Crystal	Symmetry	Method	Largest site-resolved magnetic moment [Bohr magnetons]
FeSiPtCu	Pmmm	ML-r2SCAN	2.5
Nb8FeRh23	P4/mmm	ML-PBEsol	2.8
Ti4MoIr3Rh4	Immm	ML-r2SCAN	0.4
CaHg30Be8ReSe40	P1	ML-r2SCAN+rVV10	1.6
Cu4Zn3	R-3	ML-r2SCAN	0.20
MnRbGaAlO6	Cc	ML-r2SCAN	2.3
Cu2MoZr	P4/mmm	ML-r2SCAN+rVV10	0.34
Sn2CdReO6	Fm-3m	ML-r2SCAN	0.9